Estimates for ideal, clean interfaces

| crystal | functional | remark | result |
|---|---|---|---|
| hexagonal Be(0001)/cubic BaSnO₃(100) junction | surrogate r2SCAN+rVV10 | this method failed a lab check: work of separation | work per unit area to separate the interface into two free surfaces 1.95 J m⁻² |
| tetragonal Mo₂N(100)/orthorhombic HfSi(001) junction | surrogate r2SCAN+rVV10 | - | work per unit area to separate the interface into two free surfaces 3.03 J m⁻² |
| face-centered cubic Th(111)/orthorhombic V₂MoO₈(010) junction | surrogate r2SCAN+rVV10 | this method failed a lab check: work of separation | work per unit area to separate the interface into two free surfaces 4.2 J m⁻² |
| rhombohedral BaSnF₆(112̄0)/cubic CsAu(110) junction | surrogate r2SCAN+rVV10 | - | work per unit area to separate the interface into two free surfaces 0.38 J m⁻² |
| Re(0001) on Nb2C(01−12) (anti-CdI2 structure) | surrogate r2SCAN+rVV10 | this method has passed no lab check, and failed one on pairs that react | reversible work per unit area to separate the interface into two free surfaces 4.08 J m⁻² |
| P4/mmm FePd(101) on I41/amd CaCrO4(100) | surrogate r2SCAN+rVV10 | this method failed a lab check: work of separation | work per unit area to separate the interface into two free surfaces 1.11 J m⁻² |
| Ir(111) on Ta-ended Ta2AlC(0001) (211 MAX structure) | surrogate r2SCAN+rVV10 | this method has passed no lab check, and failed one on pairs that react | reversible work per unit area to separate the interface into two free surfaces 6.31 J m⁻² |
| orthorhombic WP₂(021)/hexagonal NbSi₂(101̄0) junction | surrogate r2SCAN+rVV10 | - | work per unit area to separate the interface into two free surfaces 2.78 J m⁻² |
| cubic ScAl₃(100)/Cu3Au-type HfIr₃(111) junction | surrogate r2SCAN+rVV10 | - | work per unit area to separate the interface into two free surfaces 4.64 J m⁻² |
| hexagonal YSi₂(101̄0)/γ-Ni(100) junction | surrogate r2SCAN+rVV10 | - | work per unit area to separate the interface into two free surfaces 4.07 J m⁻² |
| cubic LaRh₂(100)/α-Co₂Si(001) junction | surrogate r2SCAN+rVV10 | - | work per unit area to separate the interface into two free surfaces 3.42 J m⁻² |
| Im-3m Na(100) on Pnma PtGe(011) | surrogate r2SCAN+rVV10 | - | work per unit area to separate the interface into two free surfaces 1.55 J m⁻² |
| Fm-3m PbSe(100) on Fm-3m MgO(100) | surrogate r2SCAN+rVV10 | - | work per unit area to separate the interface into two free surfaces 0.44 J m⁻² |
| P63/mmc V2AlC(0001) on Fm-3m Co2MnSn(111) | surrogate r2SCAN+rVV10 | - | work per unit area to separate the interface into two free surfaces 5.2 J m⁻² |
| F-43m AlAs(110) on I-42d AgAlS2(101) | surrogate r2SCAN+rVV10 | - | work per unit area to separate the interface into two free surfaces 0.71 J m⁻² |
| cubic K₂SnCl₆(100)/cubic InP(110) junction | surrogate r2SCAN+rVV10 | - | work per unit area to separate the interface into two free surfaces 0.27 J m⁻² |
| La(001)/Ti-terminated Ti₂GaC(0001) (211 MAX structure) | surrogate r2SCAN+rVV10 | this method has passed no lab check, and failed one on pairs that react | reversible work per unit area to separate the interface into two free surfaces 2.58 J m⁻² |
| I4/mcm Mo5Ge3(110) on P3221 SiO2(01-11) | surrogate r2SCAN+rVV10 | this method failed a lab check: work of separation | work per unit area to separate the interface into two free surfaces 2.04 J m⁻² |
| Fdd2 Y3Ge5(001) on Pm-3m KMgF3(100) | surrogate r2SCAN+rVV10 | this method failed a lab check: work of separation | work per unit area to separate the interface into two free surfaces 0.45 J m⁻² |
| orthorhombic CaTiO₃(100)/orthorhombic Te₂SO₇(010) junction | surrogate r2SCAN+rVV10 | - | work per unit area to separate the interface into two free surfaces 0.24 J m⁻² |
| CsCl-type PrMg(110)/rhombohedral Ga₂O₃(011̄2) junction | surrogate r2SCAN+rVV10 | this method failed a lab check: work of separation | work per unit area to separate the interface into two free surfaces 2.35 J m⁻² |
| Fm-3m TiC(100) on F-43m SiC(110) | surrogate r2SCAN+rVV10 | this method failed a lab check: work of separation | work per unit area to separate the interface into two free surfaces 2.83 J m⁻² |
| trigonal Zr₅Te₆(101̄0)/cubic Ca(111) junction | surrogate r2SCAN+rVV10 | - | work per unit area to separate the interface into two free surfaces 1.52 J m⁻² |
| hexagonal Ti(101̄0)/orthorhombic CoGe₂(110) junction | surrogate r2SCAN+rVV10 | - | work per unit area to separate the interface into two free surfaces 4.55 J m⁻² |
| orthorhombic PdGe(011)/tetragonal ZrSiSe(001) junction | surrogate r2SCAN+rVV10 | - | work per unit area to separate the interface into two free surfaces 0.57 J m⁻² |
| Pm-3m ScPt(110) on I4/mmm NbGa3(001) | surrogate r2SCAN+rVV10 | - | work per unit area to separate the interface into two free surfaces 2.61 J m⁻² |
| γ-Ni(100)/hexagonal YCu₅(101̄0) junction | surrogate r2SCAN+rVV10 | - | work per unit area to separate the interface into two free surfaces 3.76 J m⁻² |
| tetragonal Zr₉S₂(001)/tetragonal MnGa(001) junction | surrogate r2SCAN+rVV10 | - | work per unit area to separate the interface into two free surfaces 3.4 J m⁻² |
| B2 PrCd(100)/high-temperature BaSiO₃(001) junction | surrogate r2SCAN+rVV10 | this method failed a lab check: work of separation | work per unit area to separate the interface into two free surfaces 0.85 J m⁻² |
| rhombohedral LaAlO₃(112̄0)/orthorhombic perovskite YScO₃(100) junction | surrogate r2SCAN+rVV10 | - | work per unit area to separate the interface into two free surfaces 3.42 J m⁻² |
| cubic HfN(100)/cubic V₃Si(100) junction | surrogate r2SCAN+rVV10 | - | work per unit area to separate the interface into two free surfaces 3.67 J m⁻² |
| monoclinic Pt₃Si(101̄)/cubic GaAs(110) junction | surrogate r2SCAN+rVV10 | this method failed a lab check: work of separation | work per unit area to separate the interface into two free surfaces 1.82 J m⁻² |